| compound | space group | functional | result |
|---|---|---|---|
| TlNbFe2O6 | Pna21, No. 33 | ML-r²SCAN | E_coh (SOC) 5.33 eV per atom |
| C2/c BiVO4(010) on P-31m Li2ZrF6(10-10) | - | ML-r2SCAN+rVV10 | interfacial dipole shift 0.51 eV |
| Ac3Ta3N8 | P4/mbm, No. 127 | ML-r²SCAN | imaginary part of the interband dielectric function at 3 eV 7.34 |
| Ag8In4Zn | Pmm2, No. 25 | ML-r²SCAN | product of resistivity and electron mean free path along the least favourable axis 15.8 ×10⁻¹⁶ Ω m² |
| LiHg2AlO4 | I-42m, No. 121 | ML-r2SCAN+rVV10 | κ_min 0.741 W m-1 K-1 |
| Fr2CsPa3At18 | I4mm, No. 107 | ML-r2SCAN+rVV10 | valence band DOS mass 3.26 m0 |
| LaMoC2 | P63/mmc, No. 194 | ML-r²SCAN | imaginary part of the interband dielectric function at 1.5 eV 17.3 |
| Hf2ZrAs | Cmcm | ML-r²SCAN | spectral reflectance R(λ) at 633 nm 53.7 % |
| Hf3Ir | Pm-3n, No. 223 | ML-r²SCAN | Poisson's ratio σ 0.422 |
| N9O21(PO4) | I-4 | ML-r²SCAN | c-axis hole mass mh,c 18.0 m0 |
| TaNiPdCu | I-4m2, No. 119 | ML-r²SCAN | ρ0λ along the best axis 19.6 ×10⁻¹⁶ Ω m² |
| La4Cu2PPt3 | P4/nmm, No. 129 | ML-r²SCAN | spectral reflectance R(λ) at 550 nm 44.2 % |
| MgRuZr4 | Immm, No. 71 | ML-r²SCAN | absorptive part ε2 of the complex permittivity for 633 nm light 24.7 |
| Ba4Ag7Sb2Pd9Rh6 | P-4m2, No. 115 | ML-r2SCAN+rVV10 | solar absorptivity of the opaque material 43.0 % |
| ZnSO4 | I-4 | ML-r2SCAN with spin–orbit coupling | spin splitting of the valence band 0.03 meV |
| C19Cl15O2P | P-1, No. 2 | ML-r2SCAN+rVV10 shifted to the HSE06 gap | predicted offset of the absorption onset above the band gap 0.090 eV |